Estimates, from a fitted model

Columns: ML-estimated transverse sound velocity v_T [mm/μs]; ML-estimated enthalpy of formation [eV/at.]; ML-estimated thermal conductivity [W/(m K)]; ML-estimated melting point [K]
NbNi₀.₉₄Co₀.₀₆P₂ | 3.90 -0.78 11 1611
Ca2.99Al0.01Mg0.01Fe1.99Si3O12 | 4.83 -2.99 7.5 1821
SnNi₂ | 2.30 -0.23 30 1326
Co3C0.3N0.7 | 3.15 0.06 5.6 1299
YCrGa₄ | 2.96 -0.41 15 1298
Nb0.9Zr0.1N1.06 | 4.61 -1.29 15 2540
Mo₄W₃C₇ | 4.80 -0.22 100 2994
Cs₂ZrSe₃ | 1.52 -1.58 0.73 1283
Ag₂Al₀.₀₇Si₀.₉₃Se₃ | 1.52 -0.35 0.23 958
Y₀.₀₂Mg₂.₉₈Bi₀.₅Sb₁.₅ | 1.82 -0.46 1.2 1217
Mn₀.₀₁Cd₀.₉₉Te | 1.52 -0.51 4.1 1277
Al₀.₈Pd₀.₂ | 3.38 -0.41 38 1097
Zr₃GeC₂ | 4.19 -1.02 27 2665
Cs₅BiO₄ | 1.27 -1.43 0.62 912
MoC (molybdenum monocarbide) | 5.1 -0.19 130 2913
NiS₁.₅Te₀.₅ | 2.71 -0.35 4.6 1069
Ag₃SbSe₄ (space group I-42m) | 1.38 -0.15 0.48 852
ZnSb₀.₉₆As₀.₀₄ | 2.29 -0.09 2.9 839
RbCd₂Br₅ | 1.28 -1.30 0.52 739
Ba₂CdSb₂ | 1.84 -0.95 0.8 1320
BeSnAs₂ | 2.89 -0.19 11 1218
Cs2SnTe3 | 1.11 -0.85 0.57 861
Mg₃PPb₃O₁₀ | 2.57 -2.17 1.8 1390
SrCl₀.₈Br₁.₂ | 1.89 -2.67 1.2 1025